ML estimates for real and hypothetical materials:

With ML-r2SCAN meta-GGA, we obtain for orthorhombic AuCu₄Sc (space group #65) a total magnetic moment per atom of 0.000 μB per atom. Calculations on In0.75Ga0.25As0.6875P0.3125/In0.9375Al0.0625As on InP(001) with ML-HSE06+SOC yield a predicted band gap Eg of the first layer of 0.75 eV. With ML-r2SCAN meta-GGA, we obtain for tetragonal CuAuGa₂Se₄ (space group #82) a predicted change in the smallest direct energy gap per unit volumetric strain of -4.02 eV. With ML-r2SCAN+rVV10, we obtain for monoclinic CsSrAsSe₄ (space group #11) a density-of-states mass md* for holes of 1.86 m_0.